Surrogate-model predictions

Substitutional Zn on the W site neighboring substitutional Ge on the W site (Zn_W–Ge_W) in 2H-WS2 was studied in ML-DFT-HSE06 (remark: shallow levels aren't counted), where its transition level below conduction band (0/-1) equals 1.22 eV. Substitutional Si on the N site neighboring substitutional Mo on the Al site (Si_N–Mo_Al) in w-AlN was studied in ML-predicted DFT-HSE06 (remark: shallow levels aren't counted), where its transition level above valence band (+3/+2) equals 0.8 eV. Within estimated DFT-r2SCAN, Te hopping between interstitial positions in C in Fd-3m (diamond-cubic, neutral charge state) is found to have a migration barrier of 6.32 eV. N at an interstitial site neighboring a substitutional Bi dopant (N_i–Bi_Ge) in diamond-cubic Ge in Fd-3m was studied in surrogate DFT-HSE06, where its binding energy (positive if they attract) (Bi_Ge(+1) + N_i(0) → Bi_Ge–N_i(+1)) equals 0.35 eV. Within ML-DFT-HSE06, Cu at an interstitial site neighboring a N-site vacancy (Cu_i–V_N) in c-BN (remark: shallow levels aren't counted) is found to have a transition level below conduction band (-1/-2) of 0.24 eV. Within ML-estimated DFT-r2SCAN, Re hopping between interstitial positions in ZnGaInO4 in P2/m (ordered crystalline, 2+ charge state) is found to have a migration barrier of 1.2 eV. Within ML-estimated DFT-HSE06, F on O's site next to Re on Ga's site in beta-Ga2O3 in C2/m is found to have a binding energy (positive if they attract) (F_O(+1) + Re_Ga(+1) → F_O–Re_Ga(+2)) of -0.53 eV. Within estimated DFT-HSE06, Be at an interstitial site neighboring substitutional Lu on the Hf site (Be_i–Lu_Hf) in monoclinic HfO2 is found to have a binding energy (positive if they attract) (between neutral defects) of 3.79 eV. H at an interstitial site neighboring substitutional Y on the In site (H_i–Y_In) in cubic InP in F-43m was studied in surrogate DFT-HSE06 (remark: shallow levels aren't counted), where its transition level above valence band (+1/-1) equals 1.31 eV. Within ML-estimated DFT-HSE06, substitutional Br on the O site neighboring substitutional As on the Si site (Br_O–As_Si) in alpha-quartz SiO2 (remark: shallow levels aren't counted) is found to have a transition level above valence band (+2/0) of 2.47 eV. Within estimated DFT-HSE06, substitutional Ga on the Al site neighboring substitutional Ba on the Al site (Ga_Al–Ba_Al) in theta-Al2O3 (remark: shallow levels aren't counted) is found to have a transition level above valence band (+2/+1) of 0.03 eV. Within estimated DFT-r2SCAN, Cd hopping between interstitial positions in ZrO2 in P2_1/c (monoclinic, 2+ charge state) is found to have a migration barrier of 2.4 eV.